Surrogate-model predictions

P63/mmc Co(0001) on I41md TaP(103) by estimated r2SCAN+rVV10 -> work per unit area to separate the interface into two free surfaces 3.7 J/m^2
Fm-3m Ag(110)/R-3m TlBiS₂(10-11) junction by estimated r2SCAN+rVV10 (remark: this method failed a lab check: work of separation) -> work per unit area to separate the interface into two free surfaces 0.9 J/m^2